Learned estimates of DFT results (not first-principles results)

We ran an ML model of the study of a defect (r2SCAN+rVV10, against HSE06's band edges, with one trapped carrier's self-interaction removed) on N on Te's site in Mg3HgTe4 (P-43m) (remark: further charges may be stable) and found that its formation energy of the defect with the Fermi level at mid-gap, under growth conditions that favour it is 2.7 eV.
When a-Ti58Mo25Si17 is calculated with ML-DFT (r2SCAN) (remark: a learned potential made the glass), the formation energy per atom is -0.2 eV atom⁻¹.
We ran ML-hybrid DFT (HSE06) on F on Po's site in Sr6Po3Cl2F4 (I4/mmm) (remark: further charges may be stable) and found that its (0/+) level relative to the valence band maximum is 2.1 eV.
When MgMn6Al5Ga2Ni6 (I-42m) is calculated with ML-DFT (r2SCAN), the predicted bandgap is 0.0 eV.
We ran an ML model of a dielectric-dependent hybrid+SOC on BaSnO3/K0.5Ag0.5Nb0.75Sb0.25O3 on K0.5Ag0.5TaO3(001) (remark: this method failed a lab check) and found that its CBO (K0.5Ag0.5Nb0.75Sb0.25O3 relative to BaSnO3) is -0.1 eV.
We ran ML-r2SCAN with HSE06's shift on melt-quenched amorphous Zr35Se31As24Si10 (remark: a learned potential made the glass; this method failed a lab check) and found that its predicted Tauc gap is 2.0 eV.
When Y2Ti9Au (P4/mmm) is calculated with ML-DFT (r2SCAN), the bare plasma frequency ωpl is 2.0 eV.
We ran ML-r2SCAN+U and HSE06 on manganese scandium zirconium fluoride (MnScZrF6) (P312) and found that its electronic contribution to the dielectric constant is 2.7.